the Sr-Ir compound SrIr [Cmcm, no. 63] was studied in ML-r2SCAN meta-GGA, where its plasma frequency equals 3.5 eV.
the nickel niobium selenide Ni₈NbSe₁₈ [R-3m, no. 166] was studied in ML-r²SCAN+rVV10, where its predicted band gap equals 0.0 eV.
Within ML-r²SCAN+rVV10, TaC(110) with an Ag(001) overlayer (remark: this method failed a lab check) is found to have a work of separation of 2.5 J/m².
Within ML-r²SCAN+U, the potassium cerium vanadium oxide KCeV₄O₁₂ [P1, no. 1] is found to have a shear modulus of 24 GPa.
the InP/MgSSe (68.75% Se) heterojunction, coherently strained to (110)-oriented Zn₀.₁₂₅Mg₀.₈₇₅S was studied in ML-HSE06+SOC (remark: this method failed a lab check), where its hole barrier from the first layer into the second equals 1.6 eV.
Within ML-r2SCAN meta-GGA, an amorphous SiO₂/HfO₂ gate stack with 50% Ga–50% Sn oxide dipole layer (remark: a learned potential made the glass; this method failed a lab check; the HfO2 is largely crystalline) is found to have a threshold shift of 0.04 V.
Within ML-r²SCAN with HSE06 band edges, a P antisite on the Ag site in thorium silver phosphide ThAg₂P₂ [P-3m1, no. 164] (optimal growth conditions for forming the defect) (remark: further charges may be stable) is found to have a formation energy with Fermi level in mid gap of 1.7 eV.
Within ML-r²SCAN with HSE06 band edges, a Ru antisite on the Ba site in barium protactinium ruthenium oxide Ba₄PaRu₃O₁₂ [Cm, no. 8] (remark: further charges may be stable) is found to have a transition level above valence band (+1/0) of 0.7 eV.